formula  space group  case  theory  remark  result
Mg2Sc8Mn3GaRh14  P4/mmm  (0 0 1) facet  ML-DFT (r2SCAN)  -  vacuum work function 3.72 eV
1L-HfS2 on an AuIn2(111) electrode  -  -  ML-r2SCAN+rVV10  -  unrelaxed work of separation W_sep 0.50 J/m^2
Cu2BeSnSe4  I-4  Al on Sn's site  ML-hybrid DFT (HSE06)  further charges may be stable  (0/−) CTL above the VBM 0.05 eV
1L-PtSe2 on a PtTe electrode  -  -  ML-r2SCAN+rVV10  -  unrelaxed work of separation W_sep 0.35 J/m^2
tetragonal Hf3Si2(100) on cubic ZnSe(100)  -  -  ML-r2SCAN+rVV10 with HSE06 band edges  this method failed a lab check  Schottky barrier to the conduction band 1.03 eV
GaP3N6  C2/c  -  ML-r2SCAN+rVV10  -  effective mass of holes 1.77 mₑ
PbPo2O6  P-31m  (0001) facet  ML-DFT (r2SCAN)  -  E_surf 0.46 J/m^2
NiPdO2  Pmna  -  ML-r2SCAN+U  -  modulus of rigidity (G) 44.3 GPa
Mo3Si on GaN(000-1)  -  -  ML-r2SCAN with HSE06 band edges  this method failed a lab check  Schottky barrier to the conduction band 0.58 eV
NaBa2Nb4O12  F-43m  -  ML-hybrid DFT (HSE06)  -  estimated electronic band gap 0.00 eV
Pd2RhTe2  Ibam  -  ML-DFT (r2SCAN)  -  modulus of rigidity (G) 36.6 GPa
PdF4  Fdd2  point defect H(i)  ML-r2SCAN with HSE06 band edges  further charges may be stable  (+/0) CTL above the VBM 1.50 eV
amorphous La49Al46Ti5 oxynitride with 23% N  -  -  ML-DFT (r2SCAN)  a learned potential made the glass  estimated Eg (with band tails) 2.88 eV
Mo20FeSi42  P2  -  ML-DFT (r2SCAN)  -  estimated electronic band gap 0.00 eV
Er6Cr2CoCuTe9Se3  P-1  -  ML-hybrid DFT (HSE06)  4f levels left out  estimated electronic band gap 0.33 eV
Na14Ba3Sb4O20  P-1  (11-1) surface  ML-DFT (r2SCAN)  -  E_surf 0.67 J/m^2